Surrogate-model predictions

{"formula": "3C-SiC", "sg": "F-43m", "case": "N–Na defect pair (N_{i}–Na_{i})", "xc": "ML-HSE06", "binding energy (positive if they attract) (between neutral defects) [eV]": 1.82}
{"formula": "HfO2", "sg": "Pca21", "case": "Al on Hf's site next to Be on Hf's site", "xc": "estimated HSE06", "binding energy (positive if they attract) (Al_Hf(0) + Be_Hf(+1) → Al_Hf–Be_Hf(+1)) [eV]": 1.37}